Output of a DFT surrogate for known or invented materials:

Y2Mg30Zn16Ag9Rh6 [P63/m]; ML-r²SCAN; ε2^inter(0.5 eV): 145
Li4PbGe2S6 [C2], at 300 kelvin; ML-r²SCAN; heat capacity at constant volume (Cv): 1.87 MJ/(m³ K)